Surrogate-model predictions

Compound	Space group	Case	Theory	Remark	Result
4H-carborundum	-	Ni incorporated on the C sublattice complexed with the O interstitial	ML-estimated DFT-HSE06	-	binding energy (positive if they attract) (Ni_C(0) + O_i(0) → Ni_C–O_i(0)) 1.59 eV
monoclinic hafnium(IV) oxide	P21/c, no. 14	P incorporated on the O sublattice complexed with Y incorporated on the Hf sublattice	surrogate DFT-HSE06	shallow levels aren't counted	transition level below conduction band (+4/+2) 3.53 eV